Surrogate-model predictions

surrogate r2SCAN+rVV10 run on BiTi8O7(010) [Cmmm] covered by Ti5Te4(100) [I4/m] finished: work of separation = 0.63 J/m²
surrogate r2SCAN+rVV10 run on LaSb(100) [Fm-3m] covered by Ta2N(10-10) [P-31m] finished: work of separation = 2.02 J/m²
surrogate r2SCAN+rVV10 run on YSb(100) [Fm-3m] covered by Cr2AlC(0001) [P6_3/mmc] finished: work of separation = 2.66 J/m²
surrogate r2SCAN+rVV10 run on Cu2ZnSnS4(001) [I-4] covered by Ir3Si(001) [I4/mcm] (remark: this method failed a lab check: work of separation) finished: work of separation = 2.1 J/m²
surrogate r2SCAN+rVV10 run on Nb3Sn(110) [Pm-3n] covered by Nb5Te4(100) [I4/m] finished: work of separation = 1.89 J/m²
surrogate r2SCAN+rVV10 run on P-3m1 Pr2O2S(01-11) on R-3m TlBiS2(01-12) finished: work of separation = 0.75 J/m²
surrogate r2SCAN+rVV10 run on HfZrO4(001) [P-1] [baddeleyite (001)] covered by KErS2(10-14) [R-3m] finished: work of separation = 0.93 J/m²
surrogate r2SCAN+rVV10 run on Pm-3m MgAu(100) on I-42d CuInSe2(110) (remark: this method failed a lab check: work of separation) finished: work of separation = 1.31 J/m²
surrogate r2SCAN+rVV10 run on HfO2(001) [Pbca] covered by Mo3Si(100) [Pm-3n] (remark: this method failed a lab check: work of separation) finished: work of separation = 2.22 J/m²
surrogate r2SCAN+rVV10 run on Cs(110) [Im-3m] covered by NbP(101) [I4_1md] finished: work of separation = 1.34 J/m²
surrogate r2SCAN+rVV10 run on Os(10-10) [P6_3/mmc] covered by TiIr3(100) [Pm-3m] finished: work of separation = 5.86 J/m²
surrogate r2SCAN+rVV10 run on Mo(110) on Mo2N(100) (anti-anatase structure) (remark: this method has passed no lab check, and failed one on pairs that react) finished: work of separation = 4.44 J/m²
surrogate r2SCAN+rVV10 run on PbTi3O7(100) [P2_1/m] covered by Mg2Ge(110) [Fm-3m] finished: work of separation = 1 J/m²
surrogate r2SCAN+rVV10 run on TiRu(111) [Pm-3m] covered by HfGe2(021) [Cmcm] finished: work of separation = 4.32 J/m²
surrogate r2SCAN+rVV10 run on Ni2Ge(101) [Pnma] covered by Nb3B2(111) [P4/mbm] finished: work of separation = 4.25 J/m²
surrogate r2SCAN+rVV10 run on Ga2O3(01-12) [R-3c] covered by ScPO4(110) [I4_1/amd] finished: work of separation = 0.82 J/m²
surrogate r2SCAN+rVV10 run on P-3m1 Ta2C(10-10) on Cmcm CaPtO3(001) (remark: this method failed a lab check: work of separation) finished: work of separation = 4.4 J/m²
surrogate r2SCAN+rVV10 run on ErMg(110) [Pm-3m] covered by Ni3P(110) [I-4] finished: work of separation = 3.2 J/m²
surrogate r2SCAN+rVV10 run on Cu(001) on SnO2(100) (rutile structure) (remark: this method failed a lab check: a work of adhesion's change between two substrates) finished: work of separation = 1.41 J/m²
surrogate r2SCAN+rVV10 run on MoS2(0001) [P6_3/mmc] covered by Pb2O3(10-1) [P2_1/c] finished: work of separation = 0.37 J/m²
surrogate r2SCAN+rVV10 run on Na3P(0001) [P6_3/mmc] covered by Cu(111) [Fm-3m] (remark: this method failed a lab check: work of separation) finished: work of separation = 1.02 J/m²
surrogate r2SCAN+rVV10 run on MoS2(0001) [R3m] covered by HfMo2(111) [Fd-3m] (remark: this method failed a lab check: work of separation) finished: work of separation = 2.38 J/m²
surrogate r2SCAN+rVV10 run on ZnTe(110) [F-43m] covered by VH2(110) [Fm-3m] (remark: this method failed a lab check: work of separation) finished: work of separation = 0.86 J/m²
surrogate r2SCAN+rVV10 run on Pd2Si(0001) [P-62m] covered by ZrRh3(111) [Pm-3m] finished: work of separation = 3.77 J/m²